# Output of a DFT surrogate (not first-principles results)

With ML-PBEsol+U, we obtain for rhombohedral CeSmTiCrO₈ (R3m) a highest longitudinal-optic (LO) polar mode frequency of 834 cm-1. With ML-r2SCAN, we obtain for monoclinic Ba₁₂YAg₁₂Sc₁₁Se₃₆ (C2/m) a cohesive energy (E_coh) of 4.43 eV atom⁻¹.